Estimates for ideal, clean interfaces

Formula  Functional  Remark  Interfacial work of separation [J/m²]
ZnIn2Te4 (100) covered by Al (100)  ML-r²SCAN+rVV10  this method failed a lab check: work of separation  0.5
NdScO3 (100) covered by ZnO (11-20)  ML-r²SCAN+rVV10  -  1.6